These calculated values have been blurred a little, so none is exact

With approximate HSE06, we obtain for the vacancy–F complex (V_O–F_O) in polar orthorhombic HfO₂ (#29) a (−/0) acceptor level above the valence band of 5.51 eV.
Calculations on the O–Zr complex (Oᵢ–Zr_In) in bixbyite In₂O₃ (#206) with approximate HSE06 yield a (−/+) transition level above the valence band of 1.92 eV.